cubic AuGeCuPt (space group F-43m, no. 216) | ML-GGA-PBEsol | estimated bandgap 0.0 eV
monoclinic HgAl2SiO6 (space group C2, no. 5) | ML-r²SCAN | effective mass of holes 3 m₀
orthorhombic PbO(SO4) (space group Pnma, no. 62), (011) slab | ML-r²SCAN | ionization potential (IP) 8.5 eV
TiSe2 in bilayer form | ML-r2SCAN+rVV10 (remark: this method failed a lab check) | work of separation W_sep 0.33 J m-2
junction between Al0.25Ga0.75As0.0625Sb0.9375 and Ga0.75In0.25As, pseudomorphic on GaSb(001) | ML-HSE06 + SOC (remark: this method failed a lab check) | valence band offset E_v(Al0.25Ga0.75As0.0625Sb0.9375) − E_v(In0.25Ga0.75As) 0.2 eV
cubic CdTe(110)/cubic SrN2O6(100) interface, coincidence cell 2 | ML-r2SCAN+rVV10 with HSE06 band edges | valence band offset E_v(CdTe) − E_v(SrN2O6) 4.1 eV
tetragonal Nb4MnSi3 (space group I4/mcm, no. 140), migration of the silicon vacancy, path: the easiest | ML-r2SCAN on a learned potential's paths | migration barrier 1.3 eV
orthorhombic Ca(BrO3)2 (space group Fdd2, no. 43) | ML-r²SCAN (remark: without LO-TO splitting) | highest-frequency Γ mode without LO–TO splitting 857 1/cm
monoclinic NaCd2InSe2S2 (space group Cm, no. 8) | ML-HSE | estimated bandgap 1.6 eV
Zr3Si2 on N-terminated diamond(111) | ML-r2SCAN with HSE06 band edges (remark: this method failed a lab check) | electron Schottky barrier 1.3 eV
junction between InP0.25As0.75 and InP0.875As0.125, pseudomorphic on GaAs0.1875Sb0.8125(001) | ML-HSE06 + SOC (remark: this method failed a lab check) | conduction band offset E_c(InAs0.125P0.875) − E_c(InAs0.75P0.25) 0.3 eV
orthorhombic Zn2GeO3 (space group Pma2, no. 28), interstitial calcium (Ca_{i}) | an ML model of the study of a defect (r2SCAN, against HSE06's band edges, with one trapped carrier's self-interaction removed) (remark: further charges may be stable) | defect formation energy (DFE) with E_F at the center of the band gap, under defect-favoring growth conditions 2.8 eV
K4SnAs2F14 (space group P-1) | ML-HSE | optical dielectric constant 2.1
amorphous germanium-antimony-tellurium (17 at.% Ge, 25 at.% Sb and 58 at.% Te) | ML-r2SCAN+D3 (remark: a learned potential made the glass) | estimated band gap E_g excluding band-tail states 1.0 eV
orthorhombic V2MnB2 (space group Immm, no. 71) | ML-r²SCAN | enthalpy of formation -0.6 eV per atom
tetragonal BaScAlTe4 (space group P4/nbm, no. 125) | ML-HSE | optical dielectric constant 6.9